Read every value below as a machine-learned estimate of what the stated method would give, not as a calculation or measurement. Some random noise has been added.

Density functional theory with ML-estimated HSE06 puts the defect-pair binding energy (all species neutral, positive for attraction) for one Zn atom in an interstitial position next to Cl substituting for Ge in Ge (Fd-3m) at 2.6 eV.
Property: dopant segregation energy (positive if the dopant prefers the semiconductor interior to every interface site); system: the Nb3Ir (relaxed from COD 4124664)/Si(111) interface with the vanadium interstitial (remark: an idealized interface); ML-estimated r2SCAN value: -2.8 eV.
For reference, the ML-estimated HSE06 full dissociation energy (cost of separating the cluster into a vacancy and individual dopants, all neutral) for the vacancy-centred SiMg2V cluster in germanium is 2.6 eV.
Using ML-estimated r2SCAN+rVV10, we find that the work of separation (relaxed, with the impurity staying on whichever surface gives the lower energy) for TiN(001) on TiO2(100) (rutile structure) with Si at 13.6 atoms per nm² trapped beneath the film (remark: this method failed a lab check: a work of adhesion's change between two substrates) is about 0.9 J/m2.
With exchange and correlation described by ML-estimated HSE06, the neutral complex binding energy for F substituting for Ge and vanadium at an interstitial site on neighbouring sites in SiGe, ordered as zinc blende (the real alloy is random) is about 2.4 eV.
Q: What is the ML-estimated HSE06 binding energy (drop in energy from two distant neutral defects to one neutral pair) for an extra Ti atom between lattice sites adjacent to a single Si atom replacing O in bixbyite In2O3? A: about 2.19 eV.
Method: ML-estimated r2SCAN+rVV10; property: interfacial work of separation (both surfaces relaxed, impurity retained by the one that binds it more strongly); structure: Sn(100)/LiNbO3(11-20) (lithium niobate structure) with B at 0.92 monolayer coverage between film and substrate (remark: this method failed a lab check: a work of adhesion's change between two substrates); value: 0.85 J/m².
